Machine-learning estimates, not calculations

When the B_Ge–Hf_Ge pair in rutile GeO2 is calculated with estimated hybrid DFT (HSE06), the binding energy (positive if they attract) (Fermi level at the valence band's top) is 0.51 eV. We ran ML-hybrid DFT (HSE06) on P on In's site next to Sc on In's site in zinc-blende InP in F-43m and found that its binding energy (positive if they attract) (Fermi level at the conduction band's bottom) is 0.15 eV. We ran estimated hybrid DFT (HSE06) on C on O's site next to Mn on Zn's site in wurtzite ZnO in P63mc and found that its binding energy (positive if they attract) (C_O(-1) + Mn_Zn(0) → C_O–Mn_Zn(-1)) is 0.51 eV. We ran estimated hybrid DFT (HSE06) on the P_Si–Re_Hf pair in hafnon (HfSiO4) and found that its binding energy (positive if they attract) (P_Si(-1) + Re_Hf(0) → P_Si–Re_Hf(-1)) is 1.19 eV.